Formula & Space group & Functional & Hole effective mass [m_e] \\
\hline
triclinic La$_{2}$AlZn$_{3}$As$_{3}$O$_{3}$ & P-1 & ML-DFT-r2SCAN & 0.50 \\
monoclinic Ba$_{3}$Ca$_{2}$P$_{2}$PbBr$_{6}$ & P2/m & ML-r²SCAN+rVV10 & 1.60 \\
LiBiBr2Cl2 & P1 & ML-r²SCAN+rVV10 & 2.34 \\
K3H3P2O8 & C2/m & ML-DFT-r2SCAN & 13.8 \\